Cu4Mo5O17 (space group P-1) / ML-r2SCAN+U / effective mass of electrons: 5 m0
Cr₂Co₂Se₅ (space group Pmma) / ML-r2SCAN+rVV10 / formation energy: -0.5 eV/atom
body-centered cubic niobium, isolated P solute atom / ML-DFT (r2SCAN) / solution enthalpy referenced to the pure solute element: -1.4 eV
Sn₂Co₁₀NiBa₂O₂₂ (space group P3̄m1) / ML-r2SCAN+U / effective mass of electrons: 2.4 m0